Neural-network predictions for possibly hypothetical materials (not calculations):

MnFeB3 (#63) by ML-GGA-PBEsol -> electron-phonon resistivity at 300 K 35.2 micro-ohm cm
Ca2PdSb (#11) by ML-r²SCAN -> electron-phonon resistivity at 300 K 67 micro-ohm cm
Nb8Ge (#69) by ML-r²SCAN -> electron-phonon resistivity at 300 K 78 micro-ohm cm
TaRu3C (Pm-3m) by ML-GGA-PBEsol -> electron-phonon resistivity at 300 K 31.3 micro-ohm cm
YIr (#63) by ML-r²SCAN -> electron-phonon resistivity at 300 K 27.0 micro-ohm cm
TiBe6O4 (R-3m) by ML-r²SCAN -> electron-phonon resistivity at 300 K 25.6 micro-ohm cm
Ti2PtGa2 (P4/mbm) by ML-r²SCAN -> electron-phonon resistivity at 300 K 73 micro-ohm cm
Pu2CS (R-3m) by ML-r²SCAN -> electron-phonon resistivity at 300 K 73 micro-ohm cm
Mo14Cd3C13 (#164) by ML-r²SCAN -> electron-phonon resistivity at 300 K 57 micro-ohm cm
Ce12Ta5Se9N9 (#123) by ML-r²SCAN -> electron-phonon resistivity at 300 K 70 micro-ohm cm
Ti5Al2Sb (I4/mcm) by ML-GGA-PBEsol -> electron-phonon resistivity at 300 K 99 micro-ohm cm
TiV2Sn (#40) by ML-GGA-PBEsol -> electron-phonon resistivity at 300 K 229 micro-ohm cm
Cr9O7N2 (#187) by ML-GGA-PBEsol -> electron-phonon resistivity at 300 K 78 micro-ohm cm
MgZn9In3Pd3 (#2) by ML-GGA-PBEsol -> electron-phonon resistivity at 300 K 16.4 micro-ohm cm
cubic Laves phase LaIr2 by ML-GGA-PBEsol -> electron-phonon resistivity at 300 K 69 micro-ohm cm
ThRuGa (#189) by ML-PBEsol + SOC -> electron-phonon resistivity at 300 K 68 micro-ohm cm